Surrogate-model predictions

* 4H-SiC (P63mc), Si on C's site next to interstitial Cu: ML-predicted HSE06 hybrid DFT binding energy (positive if they attract) (Si_C(0) + Cu_i(-1) → Si_C–Cu_i(-1)) 0.47 eV
* wurtzite aluminum nitride (P6₃mc, No. 186), Mg replacing Al next to As replacing N: ML-HSE06 hybrid DFT (remark: shallow levels aren't counted) transition level above valence band (+4/+3) 0.45 eV
* 2H-MoS2 (P63/mmc), W on Mo's site next to interstitial O: surrogate HSE06 hybrid DFT binding energy (positive if they attract) (Fermi level at the valence band's top) -0.04 eV
* diamond cubic Si (Fd-3m), F on Si's site next to interstitial C: estimated HSE06 hybrid DFT binding energy (positive if they attract) (Fermi level at mid-gap) 3.3 eV
* theta-Al2O3 (C2/m), Ge on Al's site next to Na on Al's site: estimated HSE06 hybrid DFT binding energy (positive if they attract) (between neutral defects) 5.08 eV
* bixbyite indium(III) oxide, Si replacing In next to Ca replacing In: surrogate HSE06 hybrid DFT (remark: shallow levels aren't counted) transition level above valence band (+2/+1) 0.36 eV
* zinc blende indium(III) phosphide, Al diffusing interstitially, 3+ charge state: ML-estimated r2SCAN meta-GGA migration barrier 1.47 eV
* β-silicon nitride, Zr replacing Si next to I replacing N: surrogate HSE06 hybrid DFT binding energy (positive if they attract) (I_N(0) + Zr_Si(-1) → I_N–Zr_Si(-1)) 1.26 eV
* tetragonal rutile stannic oxide, Nb replacing Sn next to Be replacing Sn: ML-HSE06 hybrid DFT binding energy (positive if they attract) (Be_Sn(0) + Nb_Sn(+1) → Be_Sn–Nb_Sn(+1)) 0.52 eV
* monoclinic hafnia (P2₁/c, No. 14), Mn interstitial defect next to a Cu interstitial defect: ML-estimated HSE06 hybrid DFT binding energy (positive if they attract) (Fermi level at the host's own trapped hole's level) -2.29 eV
* 2H-tungsten disulphide, Mo replacing W next to La replacing W: ML-predicted HSE06 hybrid DFT (remark: shallow levels aren't counted) transition level above valence band (0/-1) 0.34 eV
* zinc blende ZnS, S-vacancy-assisted migration of S-site N, 1+ charge state: ML-estimated r2SCAN meta-GGA migration barrier 1.92 eV
* zinc blende gallium(III) phosphide, Pt diffusing interstitially, 1+ charge state: surrogate r2SCAN meta-GGA migration barrier 0.52 eV
* cuprite copper(I) oxide, S diffusing interstitially, 2+ charge state: estimated HSE06 hybrid DFT migration barrier 0.89 eV
* hexagonal lanthana (P-3m1, No. 164), P replacing La next to C replacing La: estimated HSE06 hybrid DFT (remark: shallow levels aren't counted) transition level above valence band (-1/-3) 4.05 eV
* ZnTe (F-43m), interstitial Co next to interstitial Na: ML-HSE06 hybrid DFT (remark: shallow levels aren't counted) transition level above valence band (+1/0) 1.81 eV